Compound, Space group, Theory, Plasma frequency [eV]
TiNbSnN, "P63mc, #186", ML-r²SCAN, 5.06
Ca8Ir2Cu, "Cm, #8", ML-r²SCAN, 2.20
Mg5Au2Ga5, "Pmmm, #47", ML-r²SCAN, 6.84
Ti5In3, Pnma, ML-r²SCAN, 1.42